Machine-learning estimates, not calculations

Compound	Method	Remark	Work of separation [J/m²]
P6/mmm BaAg5(0001) on P6/mmm ThNi2(10-11)	surrogate r2SCAN+rVV10	-	2.08
Mg2Sn(110)/Sr2NBr(10-14) stack	surrogate r2SCAN+rVV10	-	0.71
Pd(100)/NbGe2(10-11) stack	surrogate r2SCAN+rVV10	-	3.87
Pnma TiSi(001) on Fm-3m Ag(100)	surrogate r2SCAN+rVV10	-	2.02
Pm-3m CsHgF3(110) on I-42m Cu2CdSnTe4(101)	surrogate r2SCAN+rVV10	-	0.9
ZrCoBi(110)/ScVO4(100) stack	surrogate r2SCAN+rVV10	-	1.53
TiO(20-1)/Ba2ZnO3(001) stack	surrogate r2SCAN+rVV10	this method failed a lab check: work of separation	1.29
Ru(0001) on SrO-ended SrTiO3(001) (cubic perovskite structure)	surrogate r2SCAN+rVV10	this method failed a lab check: a work of adhesion's change between two substrates	0.88
Ir(100)/LuMg(100) stack	surrogate r2SCAN+rVV10	-	5.37
YNi2(110)/In2O3(110) stack	surrogate r2SCAN+rVV10	this method failed a lab check: work of separation	3.24
Ge(111)/ScAl3C3(0001) stack	surrogate r2SCAN+rVV10	-	1.77
NbTe4(100)/Ti3AlC(100) stack	surrogate r2SCAN+rVV10	-	1.97
ZnTe(110)/HoNiSb(110) stack	surrogate r2SCAN+rVV10	-	1.52
Pd4S(100)/Pt(110) stack	surrogate r2SCAN+rVV10	-	3.57
Pnma CaTiO3(001) on I4/mmm Ba2PbO4(110)	surrogate r2SCAN+rVV10	-	1.24
R-3m LiCoO2(0001) on R-3c CaCO3(10-11)	surrogate r2SCAN+rVV10	-	1.02
ZrIr3(100)/Fe(110) stack	surrogate r2SCAN+rVV10	-	5.05
CrB(111)/SrHCl(001) stack	surrogate r2SCAN+rVV10	this method failed a lab check: work of separation	0.44
I-4 Ni3P(110) on P-6m2 NbN(10-12)	surrogate r2SCAN+rVV10	-	3.63
orthorhombic perovskite-type LaInO3(010)/Ir(001) interface	surrogate r2SCAN+rVV10	this method failed a lab check: a work of adhesion's change between two substrates	2.48
AcH2(111)/PdSi(011) stack	surrogate r2SCAN+rVV10	-	2
Rh(111)/ZrW2(110) stack	surrogate r2SCAN+rVV10	-	5.63
Pnma Ca2GeO4(010) on Pca21 ZrO2(210)	surrogate r2SCAN+rVV10	-	2.24
Ti2C(110)/hexagonal NbN(10-12) stack	surrogate r2SCAN+rVV10	-	4.45
CuZn(110) on Mo2B(101) (CuAl2 structure)	surrogate r2SCAN+rVV10	this method has passed no lab check, and failed one on pairs that react	3.5
RuAl(110)/Zr5Al3C(10-11) stack	surrogate r2SCAN+rVV10	-	3.76
BaSb2O6(10-12)/Ba4Sb2O(001) stack	surrogate r2SCAN+rVV10	-	1.64
V5Si3(110)/YNi2(111) stack	surrogate r2SCAN+rVV10	-	3.58
LiAlGe(110)/InOF(101) stack	surrogate r2SCAN+rVV10	-	2.03
Ag(100)/RbAgO(110) stack	surrogate r2SCAN+rVV10	this method failed a lab check: work of separation	0.58
R-3m NiBr2(0001) on I-42d AgGaTe2(101)	surrogate r2SCAN+rVV10	-	0.22
Pmmn RuB2(001) on P4/mbm Hf3Ge2(100)	surrogate r2SCAN+rVV10	-	4.12